Estimates from a network trained on simulations for materials that may not exist (not simulated directly):

amorphous TiZnO4 on GaN by ML-r²SCAN with hybrid band edges (remark: a learned potential made the glass; this method failed a lab check) -> electron barrier height 1.11 eV